Estimates, from a fitted model

compound | ML-estimated formation enthalpy per atom [eV/atom]
SnAg2BeMgS5, -0.74
Au3Zr, -0.55
hexagonal YGeO3F [P-62c], -3.12
RbSbO3, -1.84
Eu4Ge2Se7Te, -1.46
LiNdZrO4, -3.47
NaAg3Se2, -0.42
Mo1.6Pt0.4, -0.09
ScI3, -1.40
AlI, -0.49
NiN, 0.13
Cd2N6, 0.53
InGe, 0.03
monoclinic Br5Si2 [C2/c], -0.87
ZrB, -0.84
As2Gd, -1.07